Learned estimates of DFT results for materials that may not exist (not simulated directly):

crystal; space group; case; theory; remark; result
PbTaZr2LuC3; #166; -; ML-DFT-PBEsol; -; G 102 GPa
CuAu(001) (P4/mmm)/barium zirconate (100) (Amm2); -; -; ML-r²SCAN+rVV10 with HSE06 band edges; this method failed a lab check; Schottky barrier height for electrons 0.99 eV
molybdenum disulfide (0001) (P6_3/mmc)/ruthenium monosilicide (100) (P2_13) heterojunction; -; -; ML-r²SCAN+rVV10 with HSE06 band edges; -; valence band offset of the film with respect to the substrate -0.53 eV
Al16O40GeSe7; #1; (001)-oriented surface; ML-DFT-r2SCAN; -; surface energy 0.74 J/m²
Pnna GeAsSe(001) on F-43m BeTe(110); -; -; ML-r²SCAN+rVV10 with HSE06 band edges; -; valence band offset of the film with respect to the substrate -0.63 eV
Co18Zn4Sr9Ba2Ge4; #71; -; ML-DFT-r2SCAN; -; ωp 1.81 eV
Pd6La3CaBa2; #1; -; ML-DFT-r2SCAN; -; bulk modulus 47.3 GPa
CdSe0.75Te0.25/InAs0.5P0.5 heterostructure, coherently strained to (001)-oriented GaSb; -; -; ML-HSE06 with spin–orbit coupling; this method failed a lab check; conduction band offset of the second layer with respect to the first layer -0.17 eV
Nd5AsTi4; #132; -; ML-DFT-r2SCAN; -; enthalpy of formation -0.18 eV per atom
lithium(110) (Im-3m)/rubidium hexachloroplatinate (111) (Fm-3m); -; -; ML-r²SCAN+rVV10 with HSE06 band edges; this method failed a lab check; Schottky barrier height for electrons 0.47 eV
K3TlSe2O8; #38; -; ML-DFT-r2SCAN; without LO-TO splitting; highest Γ-point phonon frequency 888 cm-1
Li2NaTaTe4; P-42m; -; ML-DFT-r2SCAN; -; bulk modulus 8.3 GPa